# Neural-network predictions for materials that may not exist

We ran ML-r2SCAN on K2MgFe(CP)6 (Fm-3m) and found that its mh* is 2.79 m0. We ran ML-r²SCAN+rVV10 on C12H12FP5O3 (P-1) and found that its mh* is 8.7 m0. When C14H12O4Te (C2/m) is calculated with ML-r²SCAN+rVV10, the mh* is 5.1 m0. We ran ML-r²SCAN+rVV10 on Pb3GeI8 (R-3m) and found that its mh* is 1.28 m0. We ran ML-r²SCAN+U on AlV5O10 (C2/m) and found that its mh* is 4.6 m0. We ran ML-r²SCAN+U+rVV10 on CuCa5Cl12 (C2/m) and found that its mh* is 11.3 m0. We ran ML-r2SCAN on Ba2(NO3)(OH)3 (P-62m) and found that its mh* is 4.0 m0. When lithium neodymium tetraphosphate (LiNdP4O12) (C2/c) is calculated with ML-r2SCAN, the mh* is 15.8 m0.